{"formula": "BaSrZnMoO6", "sg": "F-43m", "xc": "ML-GGA-PBEsol", "E_form [eV/atom]": -2.44}